# Machine-learning estimates for materials that may not exist (not simulated directly)

[ML-r2SCAN] Zn5Co2Ni3Bi5Ru5 (space group Pmmm): reflectance at 550 nm = 54.1 %